Estimated by a model fitted to DFT

When Pnma SrHfO3(010) covered by Pm-3m TmMg(100) is calculated with estimated r2SCAN+rVV10 (remark: this method failed a lab check: work of separation), the interface separation energy is 1.91 J m-2. We ran estimated r2SCAN+rVV10 on Fm-3m SrSe(100) covered by R3m MoS2(0001) and found that its interface separation energy is 0.32 J m-2. When P-62m TaN(10-10) on P21 HfZrO4(102) [ferroelectric hafnia (210)] is calculated with estimated r2SCAN+rVV10 (remark: this method failed a lab check: work of separation), the interface separation energy is 3.04 J m-2. We ran estimated r2SCAN+rVV10 on Pm-3m LuPd(111) on I4/mmm TiGa3(101) and found that its interface separation energy is 2.82 J m-2.